Surrogate-model predictions for known or invented materials (not calculations)

With ML-r2SCAN+rVV10, we obtain for amorphous Ge16As12P11Se61 (remark: a learned potential made the glass) a density of 4.07 g/cm³.

With ML-r2SCAN+rVV10, we obtain for an AlO4C(100) slab (Ama2) an ionization potential of 7.81 eV.

With ML-r2SCAN+rVV10, we obtain for Al2Sr3Sb4 (C2/m) a shear modulus of 19.7 GPa.

Calculations on an InZn4Sr2Ge3(001) slab (P-4m2) with ML-r²SCAN yield a work function of 3.45 eV.

Calculations on Sc(0001)/V-terminated A15-structured V3Si(001) with ML-r2SCAN+rVV10 (remark: this method failed a lab check) yield a work of separation of 3.58 J/m².

With ML-r2SCAN with hybrid band edges, we obtain for Ta0.7La0.3O2.2 deposited on Si (remark: a learned potential made the glass; this method failed a lab check) an electron barrier of 1.07 eV.

With ML-r²SCAN, we obtain for MoNbYHf2C5 (P63mc) a bulk modulus of 247 GPa.

Calculations on amorphous Hf41Te37Ni22 oxide with ML-r2SCAN with HSE06's shift (remark: a learned potential made the glass; this method failed a lab check) yield an estimated Tauc gap of 3.92 eV.

With ML-r²SCAN, we obtain for PtNb deposited on HfSiO4 (remark: a learned potential made the glass; this method failed a lab check) an effective work function of 4.38 eV.

Calculations on ScCuSrTeSe2 (Cmcm) with ML-r2SCAN+rVV10 (remark: without LO-TO splitting) yield a highest zone-center phonon of 243 cm-1.

With ML-r2SCAN+rVV10 with HSE06 band edges, we obtain for Fe(110)/K2NiF4-structured Sr2TiO4(001) an electron barrier of 0.04 eV.

Calculations on Ta–As–Te glass (20 at.% Ta, 15 at.% As and 65 at.% Te) with ML-r2SCAN+rVV10 (remark: a learned potential made the glass) yield a density of 6.42 g/cm³.

With ML-r2SCAN+D4, we obtain for Al2GeSb2 (I41md) a shear modulus of 28.9 GPa.

With ML-r²SCAN, we obtain for MoHo3N3 (Cmcm) a plasma frequency of 2.51 eV.

With ML-r²SCAN, we obtain for Be10Zn3S13 (P63) (at 300 kelvin) an isotopically pure lattice thermal conductivity of 20.8 W/(m K).

With ML-r²SCAN, we obtain for the (210) surface of MnIr7 (Fm-3m) an adsorption energy of H by r2SCAN of -0.66 eV.

Calculations on Ia-3 In2O3(100) covered by I4/mmm MoSi2(101) with ML-r2SCAN+rVV10 with HSE06 band edges (remark: this method failed a lab check) yield an electron barrier of -0.30 eV.

With ML-r2SCAN+rVV10, we obtain for YSiBOx glass (Y:Si:B = 49:47:4) (remark: a learned potential made the glass) a Young's modulus of 92 GPa.

With ML-r2SCAN+rVV10, we obtain for Pnma IrGe(011) on P-6m2 GaSe(0001) (remark: this method failed a lab check) a work of separation of 0.36 J/m².

With ML-r²SCAN, we obtain for Cs2LiGaAs2 (Ibam) a shear modulus of 13.4 GPa.

Calculations on a-Te-Si-Sb (30 at.% Si and 30 at.% Sb, balance Te) with ML-HSE06 (remark: a learned potential made the glass) yield an estimated gap without tail states of 1.40 eV.

Calculations on N_O in Nb3LiO8 (Cm) with ML-PBE0 (remark: further charges may be stable) yield a transition level above valence band (0/-1) of 1.83 eV.

With ML-r2SCAN+rVV10, we obtain for an IrTe2 contact to 1L ZrNCl a unrelaxed work of separation of 0.22 J/m².

Calculations on Ba6Au5 (Immm) with ML-r²SCAN yield a formation energy of -0.70 eV/atom.